Estimated by a model fitted to DFT

compound & symmetry & case & method & result \\
\hline
ZrSiO4 & I41/amd & Ca on Si's site next to In on Si's site & estimated HSE06 hybrid DFT & complex binding energy (Ca_Si′ + In_Si′ → (Ca_Si–In_Si)′′, > 0 is attractive) -0.13 eV \\
β-Si3N4 & - & Al–Be complex (AlSi–BeSi) & ML-HSE06 hybrid DFT & complex binding energy (Al_Si′ + Be_Si′ → (Al_Si–Be_Si)′′, > 0 is attractive) -0.28 eV \\